Estimates, from a fitted model

Columns: ML-estimated lattice thermal conductivity [W/(m K)]; ML-estimated enthalpy of formation [eV per atom]; ML-estimated volume per atom [Å³/atom]; ML-estimated thermal conductivity [W/(cm K)]; ML-estimated bulk modulus [GPa]
TaAg3Te4, 1.1 -0.24 30.9 0.0113 20
Mn4CuSn4, 1.9 -0.08 17.96 0.062 69
MgBi2S4, 1.6 -0.67 24.7 0.0101 41
SiSbS3, 2.0 -0.55 23.9 0.0156 24
Ba0.9Co0.1F2, 1.5 -3.9 18.00 0.0191 56
Ca3.69Lu0.31Bi3, 1.0 -1.0 31.6 0.0081 41
ZrSbPt, 2.8 -1.0 19.43 0.050 140
Nd0.85Ru2Fe2Sb12, 1.3 -0.26 22.9 0.0143 100
Ca2Br(PO4)2, 1.9 -2.7 13.51 0.0202 74
Fe0.45Co0.55As2, 12 -0.29 15.45 0.071 140
Ta0.81CoBi0.7Sb0.3 (space group F-43m), 2.6 -0.15 18.58 0.0257 130
RuAl3, 4.5 -0.53 15.44 0.098 130
Co2V, 18 -0.14 11.61 0.172 210
Ba5In2Sb6, 0.72 -1.0 36.9 0.0084 33
Pb0.79Sn0.21S, 0.72 -0.49 25.8 0.0068 44
S0.99O0.01, 2.3 -0.02 25.9 0.0193 9
Pt0.995Rh0.005Ge2, 4.7 -0.36 17.34 0.195 140
La0.89Fe4Sb11.52P0.5, 1.5 -0.23 22.1 0.0178 90
ZnAsSeS (space group P4/nmm), 3.0 -0.50 23.0 0.0191 35
HgSnAs2, 1.5 -0.03 27.5 0.0286 60
Ca0.735Ta0.245Fe4Sb12.08, 1.4 -0.17 22.2 0.0163 90
SnBiSe3, 0.8 -0.39 27.8 0.0081 41
CdSb2Te, 0.9 -0.18 30.2 0.0115 38
WN0.784O0.196, 27 -0.48 10.85 0.204 350
Ca5Ga2Sb6, 1.2 -0.9 28.9 0.0138 44
H3Sb5O14, 5.8 -1.5 10.70 0.067 110
NaAl2Ni, 5.8 -0.32 16.71 0.51 66
ZnIn2Se3.94Te0.06 (space group I-42m), 3.7 -0.71 26.9 0.0259 38
NaInHg2Te4, 0.39 -0.42 33.2 0.0052 27
Sr2ZnAs2, 1.6 -1.0 27.1 0.0152 48
CoSi0.94Ge0.06, 7.5 -0.47 11.17 0.058 210
TaPdSi, 7.6 -0.63 14.76 0.097 210